PdAu7Sn2Sb2 (I4/mmm) / ML-r2SCAN / predicted band gap with spin-orbit coupling 0.0 eV